# ML estimates for known or invented materials (not first-principles results)

We ran ML-r2SCAN meta-GGA on B₂CaO₄ [R3c] and found that its average electron effective mass is 0.63 m₀.

We ran ML-r2SCAN+rVV10 on Ag₉S₁₄Sc₃TlY₃ [P1̄] and found that its average electron effective mass is 1.21 m₀.

We ran ML-r2SCAN meta-GGA on Ag₂NiPSe₄ [I4̄] and found that its average electron effective mass is 1.64 m₀.

We ran ML-r2SCAN+U on LaLiMgO₆W [P2₁/m] and found that its average electron effective mass is 3.1 m₀.

When NaO₁₂ReSi₃Sr₂ [P2₁] is calculated with ML-r2SCAN meta-GGA, the average electron effective mass is 14.4 m₀.

When NiRb₂S₂ [Immm] is calculated with ML-r2SCAN+rVV10, the average electron effective mass is 1.09 m₀.

We ran ML-r2SCAN meta-GGA on Be₂F₈PbRb₂ [R3̄m] and found that its average electron effective mass is 1.78 m₀.

We ran ML-r2SCAN+rVV10 on K3Au3Cl8 [C2/c] and found that its average electron effective mass is 0.77 m₀.

We ran ML-r2SCAN meta-GGA on FrInMo₂O₈ [Pnma] and found that its average electron effective mass is 5.0 m₀.

When H₄KMnRb [P6₃/mmc] is calculated with ML-r2SCAN meta-GGA, the average electron effective mass is 1.31 m₀.

We ran ML-r2SCAN meta-GGA on Cd₂Na₂O₃ [P2₁/c] and found that its average electron effective mass is 0.222 m₀.

When AcO₈Se₂Tl [C2/m] is calculated with ML-r2SCAN meta-GGA, the average electron effective mass is 0.75 m₀.

We ran ML-r2SCAN meta-GGA on BiSc₇Se₁₂ [C2/m] and found that its average electron effective mass is 0.87 m₀.

When B₃H₂₇N₅Y [C2] is calculated with ML-r2SCAN+rVV10, the average electron effective mass is 1.92 m₀.

We ran ML-r2SCAN meta-GGA on Cs2LiCrH6 [P-3m1] and found that its average electron effective mass is 1.39 m₀.

When LiCl2·2H2O [Pmna] is calculated with ML-r2SCAN+rVV10, the average electron effective mass is 0.55 m₀.